Surrogate-model predictions

* monoclinic HfO2, Li_i-Ni_i pair: ML-predicted HSE06 (remark: shallow levels aren't counted) +4/+3 charge-state transition energy above the VBM 0.76 eV